For scandium rhodium carbide (Sc2RhC2), the room-temperature ML-estimated atomic volume is 12.71 Å³.
Likewise, C4H15P3S possesses an ML-estimated atomic volume of 10.66 Å^3.